Estimated by a model fitted to DFT

crystal	system	functional	result
ferroelectric orthorhombic hafnium dioxide	chromium interstitial defect complexed with boron on the hafnium site	surrogate DFT-HSE06	binding energy (neutral defects, > 0 is attractive) 4.47 eV
low quartz (silicon dioxide)	nitrogen on the oxygen site complexed with beryllium on the silicon site	ML-predicted DFT-HSE06	binding energy (Be<sub>Si</sub><sup>0</sup> + N<sub>O</sub><sup>+</sup> -> (Be<sub>Si</sub>–N<sub>O</sub>)<sup>+</sup>, > 0 is attractive) 3.59 eV